{"formula": "monolayer WS2 on NiSi2(110)", "xc": "ML-r2SCAN+rVV10", "unrelaxed work of separation [J/m²]": 0.36}
{"formula": "film of HfPd₃ on GaP(100)", "xc": "ML-r²SCAN", "interface energy [J/m²]": 1.18}
{"formula": "single-layer GaSe on an Ir(111) electrode", "xc": "ML-r2SCAN+rVV10", "unrelaxed work of separation [J/m²]": 0.88}
{"formula": "monolayer SnSe on TiSe2", "xc": "ML-r2SCAN+rVV10 with HSE06 band edges", "remark": "this method failed a lab check", "electron barrier [eV]": 1.54}
{"formula": "crystalline W₃TiN₄ in contact with SiO₂", "xc": "ML-r²SCAN", "remark": "a learned potential made the glass", "unrelaxed work of separation [J/m²]": 0.68}
{"formula": "Co₁₂Tm₂P₇", "sg": "P6̄", "case": "Co/Tm site exchange, charge: 0", "xc": "ML-r²SCAN", "energy to exchange two nearby atoms [eV]": 3.64}
{"formula": "PbHfO4", "sg": "Pbcm", "case": "at 300 K", "xc": "ML-r²SCAN", "isotopically pure lattice thermal conductivity [W/(m K)]": 9.6}
{"formula": "Mg₃HgZn₂Sb₁₂", "sg": "C2, no. 5", "case": "temperature: 300", "xc": "ML-r2SCAN+rVV10", "mean lattice thermal conductivity with one isotope of each element at 300 K by the Boltzmann equation in r2SCAN [W/(m K)]": 1.28}
{"formula": "NpBr₂Cl₂", "sg": "Immm, no. 71", "xc": "ML-r2SCAN+rVV10", "bulk modulus [GPa]": 16.9}
{"formula": "Ca2MoO4", "sg": "Fd-3m", "case": "(100) surface, from the bulk band edges", "xc": "ML-HSE06", "ionization potential [eV]": 4.20}
{"formula": "GaTaO4", "sg": "Pbcn", "case": "Ga migration by the vacancy mechanism, charge: 3, path: the easiest", "xc": "ML-r2SCAN on a learned potential's paths", "migration barrier [eV]": 1.90}
{"formula": "β-Al₀.₇₅In₀.₅Ga₀.₇₅O₃/β-Al₀.₂₅In₀.₂₅Ga₁.₅O₃, strained to β-Ga₂O₃ (001)", "xc": "an ML model of a dielectric-dependent hybrid with spin–orbit coupling", "remark": "this method failed a lab check", "hole barrier from the first layer into the second [eV]": 0.09}
{"formula": "Ag₂HfF₆", "sg": "P2₁/c, no. 14", "case": "substitutional sulfur on the fluorine site", "xc": "ML-r2SCAN with HSE06 band edges", "remark": "further charges may be stable", "transition level above valence band (+1/0) [eV]": 1.45}
{"formula": "Cs₃AgTeSe", "sg": "P4/mmm, no. 123", "case": "selenium vacancy defect", "xc": "ML-HSE06", "remark": "further charges may be stable", "transition level above valence band (+1/0) [eV]": 1.18}
{"formula": "TlSe2", "sg": "C2/m", "case": "I on Se's site", "xc": "ML-r2SCAN with HSE06 band edges", "remark": "further charges may be stable", "transition level above valence band (+1/0) [eV]": 0.61}
{"formula": "FeAgAl", "sg": "R32, no. 155", "xc": "ML-r²SCAN", "plasma frequency [eV]": 3.78}
{"formula": "MgGa₂SiNi₆Au₁₄", "sg": "P1, no. 1", "case": "neutral gallium vacancy defect, Ga-rich chemical potentials", "xc": "ML-r²SCAN", "defect formation energy [eV]": 1.23}
{"formula": "VCr₆B₈", "sg": "I4̄m2, no. 119", "xc": "ML-r²SCAN", "plasma frequency [eV]": 2.62}
{"formula": "SiSb₆O₁₇", "sg": "C2/m, no. 12", "xc": "ML-HSE06", "estimated band gap [eV]": 2.69}
{"formula": "BrF3", "sg": "P21/c", "xc": "ML-r²SCAN", "energy of formation [eV per atom]": -0.85}
{"formula": "amorphous Zn₀.₇₁Si₀.₂₉O₁.₂₉", "xc": "ML-r2SCAN+rVV10", "remark": "a learned potential made the glass", "density [g/cm³]": 4.40}
{"formula": "Se3S", "sg": "P3121", "case": "temperature: 300", "xc": "ML-r2SCAN+rVV10", "mean lattice thermal conductivity with one isotope of each element at 300 K by the Boltzmann equation in r2SCAN [W/(m K)]": 1.34}
{"formula": "Nb7SbSi8O32", "sg": "I-42m", "xc": "ML-HSE06", "estimated band gap [eV]": 1.38}
{"formula": "Mn₃C₄", "sg": "P4/mnc, no. 128", "xc": "ML-r²SCAN", "bulk modulus [GPa]": 181}